ML-r2SCAN+rVV10 with HSE06 band edges gives I41/amd ScVO4(101) on R-3c Al2O3(0001) a barrier height for holes going from ScVO$_4$ to Al$_2$O$_3$ of -0.44 eV.
ML-r2SCAN+rVV10 with HSE06 band edges predicts that the hexagonal AlN(11$\bar{2}$0)/cubic MgAl$_2$O$_4$(111) heterointerface has a barrier height for holes going from AlN to MgAl$_2$O$_4$ of 0.90 eV.
ML-r2SCAN+rVV10 with HSE06 band edges predicts that the trigonal BaMg$_2$As$_2$(0001)/cubic BaO(100) heterointerface has a barrier height for holes going from BaMg$_2$As$_2$ to BaO of 2.12 eV.
ML-r2SCAN+rVV10 with HSE06 band edges predicts that the tetragonal LuPO$_4$(110)/cubic InSb(110) heterointerface has a barrier height for holes going from LuPO$_4$ to InSb of -4.43 eV.
ML-r2SCAN+rVV10 with HSE06 band edges predicts that the rhombohedral Sr$_3$V$_2$O$_8$(01$\bar{1}$2)/orthorhombic Bi$_2$SiO$_5$(100) heterointerface has a barrier height for holes going from Sr$_3$V$_2$O$_8$ to Bi$_2$SiO$_5$ of -0.29 eV.
ML-r2SCAN+rVV10 with HSE06 band edges predicts that the orthorhombic Au$_2$O$_3$(010)/rhombohedral CdCN$_2$(11$\bar{2}$0) heterointerface has a barrier height for holes going from Au$_2$O$_3$ to CdCN$_2$ of -0.42 eV.
ML-r2SCAN+rVV10 with HSE06 band edges predicts that the tetragonal BaHCl(001)/cubic BaSnO$_3$(100) heterointerface, fit 2 has a barrier height for holes going from BaHCl to BaSnO$_3$ of 0.66 eV.
ML-r2SCAN+rVV10 with HSE06 band edges predicts that the tetragonal AlInAs$_2$(001) [zincblende (100)]/tetragonal ZnGeAs$_2$(100) heterointerface has a barrier height for holes going from AlInAs$_2$ to ZnGeAs$_2$ of -0.37 eV.
ML-r2SCAN+rVV10 with HSE06 band edges predicts that P-3m1 SrZn2P2(0001) on C2/c Nb2O5(100) has a barrier height for holes going from SrZn$_2$P$_2$ to Nb$_2$O$_5$ of 3.70 eV.
ML-r2SCAN+rVV10 with HSE06 band edges predicts that the trigonal La$_2$O$_2$S(0001)/trigonal Ag$_2$BaS$_2$(0001) heterointerface has a barrier height for holes going from La$_2$O$_2$S to Ag$_2$BaS$_2$ of -0.63 eV.
ML-r2SCAN+rVV10 with HSE06 band edges gives the rhombohedral BiFeO$_3$(11$\bar{2}$0)/hexagonal WSe$_2$(0001) heterointerface a barrier height for holes going from BiFeO$_3$ to WSe$_2$ of -1.80 eV.
ML-r2SCAN+rVV10 with HSE06 band edges gives the cubic BAs(110)/monoclinic Ta$_2$O$_5$(111) heterointerface a barrier height for holes going from BAs to Ta$_2$O$_5$ of 3.57 eV.
ML-r2SCAN+rVV10 with HSE06 band edges predicts that Fm-3m NaCl(100) on I41/amd TiO2(101), fit 3 has a barrier height for holes going from NaCl to TiO$_2$ of 0.38 eV.
ML-r2SCAN+rVV10 with HSE06 band edges predicts that R-3 MnTiO3(0001) on Cmc21 Si2N2O(110) has a barrier height for holes going from MnTiO$_3$ to Si$_2$N$_2$O of 0.60 eV.
ML-r2SCAN+rVV10 with HSE06 band edges predicts that the rhombohedral MgPdF$_6$(01$\bar{1}$2)/trigonal Pr$_2$O$_3$(01$\bar{1}$1) heterointerface (remark: 4f levels left out) has a barrier height for holes going from MgPdF$_6$ to Pr$_2$O$_3$ of -2.97 eV.
ML-r2SCAN+rVV10 with HSE06 band edges predicts that the tetragonal PbClF(001)/rhombohedral GeTe(11$\bar{2}$0) heterointerface has a barrier height for holes going from PbClF to GeTe of -3.28 eV.
ML-r2SCAN+rVV10 with HSE06 band edges predicts that the cubic BaS(100)/cubic ZnTe(100) heterointerface has a barrier height for holes going from BaS to ZnTe of -1.60 eV.
ML-r2SCAN+rVV10 with HSE06 band edges predicts that the tetragonal MgF$_2$(100)/trigonal Pd$_3$P$_2$S$_8$(0001) heterointerface has a barrier height for holes going from MgF$_2$ to Pd$_3$P$_2$S$_8$ of -4.07 eV.
ML-r2SCAN+rVV10 with HSE06 band edges gives the tetragonal ScPO$_4$(100)/cubic MgO(100) heterointerface, fit 2 a barrier height for holes going from ScPO$_4$ to MgO of -1.64 eV.
ML-r2SCAN+rVV10 with HSE06 band edges predicts that the orthorhombic InGaN$_2$(100) [wurtzite (11-20)]/cubic InP(110) heterointerface has a barrier height for holes going from InGaN$_2$ to InP of -0.59 eV.
ML-r2SCAN+rVV10 with HSE06 band edges gives Imma Zn2SnO4(001) [spinel (100)] on R-3m RbHoO2(10-14) (remark: 4f levels left out) a barrier height for holes going from Zn$_2$SnO$_4$ to RbHoO$_2$ of -0.10 eV.
ML-r2SCAN+rVV10 with HSE06 band edges gives the monoclinic Y$_2$SiO$_5$(10$\bar{1}$)/cubic InP(110) heterointerface a barrier height for holes going from Y$_2$SiO$_5$ to InP of -2.87 eV.
ML-r2SCAN+rVV10 with HSE06 band edges predicts that F-43m TiCoSb(110) on P3221 SiO2(10-11), fit 2 has a barrier height for holes going from TiCoSb to SiO$_2$ of 3.87 eV.
ML-r2SCAN+rVV10 with HSE06 band edges gives P2/c GdTaO4(11-1) on Pnma TaVO5(100) (remark: 4f levels left out) a barrier height for holes going from GdTaO$_4$ to TaVO$_5$ of 0.53 eV.
ML-r2SCAN+rVV10 with HSE06 band edges gives the cubic K$_2$Te(110)/orthorhombic BaTiO$_3$(100) heterointerface, fit 2 a barrier height for holes going from K$_2$Te to BaTiO$_3$ of 2.38 eV.
ML-r2SCAN+rVV10 with HSE06 band edges gives the tetragonal KN$_3$(112)/hexagonal Si$_3$N$_4$(10$\bar{1}$0) heterointerface a barrier height for holes going from KN$_3$ to Si$_3$N$_4$ of -0.75 eV.
ML-r2SCAN+rVV10 with HSE06 band edges gives the cubic RbBr(100)/cubic PbSe(111) heterointerface a barrier height for holes going from RbBr to PbSe of -2.74 eV.
ML-r2SCAN+rVV10 with HSE06 band edges predicts that the orthorhombic Cu$_2$ZnSiS$_4$(110)/cubic Cu$_2$O(110) heterointerface has a barrier height for holes going from Cu$_2$ZnSiS$_4$ to Cu$_2$O of -0.42 eV.
ML-r2SCAN+rVV10 with HSE06 band edges predicts that Pmc21 InGaN2(010) [wurtzite (10-10)] on P21/c LaTaO4(001) has a barrier height for holes going from InGaN$_2$ to LaTaO$_4$ of 1.82 eV.
ML-r2SCAN+rVV10 with HSE06 band edges gives R-3 CrGeTe3(0001) on Pnnm FeP2(001) a barrier height for holes going from CrGeTe$_3$ to FeP$_2$ of 0.40 eV.
ML-r2SCAN+rVV10 with HSE06 band edges gives the orthorhombic SnS(100)/cubic CdSe(100) heterointerface, fit 3 a barrier height for holes going from SnS to CdSe of 0.53 eV.
ML-r2SCAN+rVV10 with HSE06 band edges predicts that the cubic BaSe(100)/rhombohedral BaSiF$_6$(10$\bar{1}$0) heterointerface has a barrier height for holes going from BaSe to BaSiF$_6$ of 5.58 eV.